Machine-learning estimates, not calculations

Crystal  System  Theory  Energy gain upon Cu_Zn(0) + Te_O(+2) → Cu_Zn–Te_O(+2) [eV]
wurtzite ZnO  complex of a single Te atom replacing O and one Cu atom in place of a host Zn atom at nearest-neighbour separation  ML-HSE06  0.95